Throughout this document, values are a machine-learned model's estimates of what the named functional would produce, not calculations or measurements. Some random noise has been added.

Q: What is the ML-HSE06 cluster binding energy (isolated neutral vacancy and dopants minus the neutral cluster) for a complex of one vacancy and one Sn and three N on adjoining lattice sites in germanium? A: about 5.4 eV.
Note that the ML-HSE06 pairing energy (isolated neutral defects minus neutral pair, positive if bound) for Sr on the Ge sublattice and Ru at an interstitial site in adjacent positions in the SiGe, ordered as zinc blende (the real alloy is random) lattice is about 2.7 eV.
For the F_i defect attached to the dopant-decorated vacancy PV in Ge (Fd-3m) (remark: all defects neutral), the incremental interstitial binding energy at the ML-HSE06 level of theory is 1.99 eV.
In the case of Cu at an interstitial site bound to a vacancy decorated with four Ge on adjacent substitutional sites in silicon, the attachment energy (one extra neutral interstitial joining a neutral cluster, positive if bound) from ML-HSE06 is 3.3 eV.
The entry for La occupying one Si site as a nearest neighbour of Se occupying one Si site in silicon (remark: all defects neutral) records the ML-HSE06 defect-defect binding energy as 2.4 eV.
The value we adopt for the ML-HSE06 attachment energy (one extra neutral interstitial joining a neutral cluster, positive if bound) of the complex formed when Ta at an interstitial site joins a vacant site bordered by two S in substitutional positions in silicon is about 2.6 eV.
According to ML-HSE06, the full dissociation energy (cost of separating the cluster into a vacancy and individual dopants, all neutral) for a dopant-vacancy complex of composition SnAs3V in silicon equals 5.5 eV.
The ML-HSE06 functional places the defect-pair binding energy for a vacant Ge site adjacent to a single C atom replacing Ge in SiGe, ordered as zinc blende (the real alloy is random) (remark: all defects neutral) at about 0.2 eV.
